A machine-learned model estimated all of the following values to approximate the stated functional; they are not calculations or measurements. Some random noise has been added.

For the W (110)/Nb₂O₅ (111) (B-type pentoxide type) interface after the addition of 9.9 atoms/nm² of C (remark: not checked against measurements), the ML-estimated DFT-r2SCAN relaxed separation work is about 0.39 J/m².
[ML-estimated DFT-r2SCAN] The interfacial work of separation for In (101) bonded to Ni₂Si (210) (Co2Si type) with Zr at a dose of 9.7e14 cm^-2 in between (remark: not checked against measurements) is 2.59 J/m².
The table lists the ML-estimated DFT-r2SCAN work of separation (relaxed, with the impurity staying on whichever surface gives the lower energy) for an interface holding Ti impurities at 3.5e14 cm⁻² between Sn (100) and Al-terminated V₂AlC (0001) (211 MAX type) (remark: not checked against measurements) as 1.6 J/m².
[ML-estimated DFT-r2SCAN] The relaxed separation work (lower of the values for leaving the impurity on the film or on the substrate) for the TiN (001)/PtSi (011) (MnP type) interface after the addition of 0.50 ML of Cr (remark: not checked against measurements) is 2.85 J/m².
For the relaxed work of separation (cost per unit area of detaching the film, with the impurity on the more favourable face) for CuZn (110) deposited over C at a coverage of 0.62 ML on La₂O₃ (0001) (A-type sesquioxide type) (remark: this method failed a lab check: a work of adhesion's change between two substrates), the ML-estimated r2SCAN+rVV10 value is about 0.8 J/m².
For the Ag (001)/ZrO₂ (001) (tetragonal zirconia structure) stack with 1.5 atoms of Cl per square nanometre between the layers (remark: this method failed a lab check: a work of adhesion's change between two substrates), ML-estimated r2SCAN+rVV10 gives the work of separation (relaxed separated slabs minus the joined interface, per unit area, with the impurity on its preferred side) as 0.7 J/m².
For a layer of Li (110) on a substrate of Ta₂C (0001) (anti-CdI2 type) with 0.85 ML of N sandwiched between them (remark: not checked against measurements), ML-estimated DFT-r2SCAN gives the relaxed work of separation (cost per unit area of detaching the film, with the impurity on the more favourable face) as 3.6 J/m².
The predicted interfacial work of separation (both surfaces relaxed, impurity retained by the one that binds it more strongly) for the Au (111)/AlF₃ (11-20) (rhombohedral trifluoride type) junction incorporating 1.1e15 atoms/cm² of S (remark: not checked against measurements), using ML-estimated DFT-r2SCAN, is about 0.2 J/m².
The ML-estimated DFT-r2SCAN prediction for the work of separation after relaxation of the Al₃Sc (111)/TiSi₂ (111) (C54 structure) interface with H at 4.5 atoms per nm² (remark: not checked against measurements) is 1.3 J/m².
Turning to Sn (100) deposited over a sheet density of 4.6e14 Zr atoms per cm² on MoO₂ (-101) (tugarinovite type) (remark: this method has passed no lab check, and failed one on pairs that react), the ML-estimated r2SCAN+rVV10 film-substrate work of separation (including relaxation, with the impurity remaining on the surface where it is more stable) amounts to about 1.07 J/m².
Evaluating the relaxed separation work (lower of the values for leaving the impurity on the film or on the substrate) for a film of Ag (111) on Sr-terminated SrHfO₃ (010) (orthorhombic perovskite type) with an amount of F equivalent to 0.86 ML at the interface (remark: not checked against measurements) with ML-estimated DFT-r2SCAN gives 1.3 J/m².
With ML-estimated r2SCAN+rVV10, the work of separation for the In (101)/ScB₂ (10-11) (aluminium diboride type) boundary decorated with 13.1 B atoms per square nanometre (remark: this method has passed no lab check, and failed one on pairs that react) is 1.3 J/m².
